Surrogate-model predictions

compound & system & method & binding energy of the complex ($\mathrm{As_{C}}$ (q = +1) + $\mathrm{Be_{Si}}$ (q = -2) → ($\mathrm{As_{C}}$-$\mathrm{Be_{Si}}$) (q = -1), positive if bound) [eV] \\
\hline
4H-silicon carbide & $\mathrm{As_{C}}$-$\mathrm{Be_{Si}}$ associate & ML-HSE06 & 1.93 \\